Machine-learning estimates for materials that may not exist (not first-principles results):

| Compound | Symmetry | Case | Functional | Variation of the total magnetic moment [Bohr magnetons] |
|---|---|---|---|---|
| tin diselenide | I4/mcm | neutral Se vacancy defect, selenium-rich environment | ML-r2SCAN+rVV10 | -0.01 |
| calcium tellurate | Cmce | neutral Ca vacancy defect, calcium-rich environment | ML-r²SCAN | 1.27 |
| Sn7N3 | Pnma | neutral N vacancy defect, nitrogen-rich environment | ML-r²SCAN | 0.00 |
| sodium peroxide | P63mc | neutral O vacancy defect, oxygen-rich environment | ML-r²SCAN | 0.00 |